Estimated by a model fitted to DFT

| crystal | method | remark | separation work [J m⁻²] |
|---|---|---|---|
| HoRh(110) on top of PrCuS2(001) | estimated r2SCAN+rVV10 | this method failed a lab check: work of separation | 1.8 |
| cubic zirconia(111) on top of Bi2Te2Se(0001) | estimated r2SCAN+rVV10 | - | 0.33 |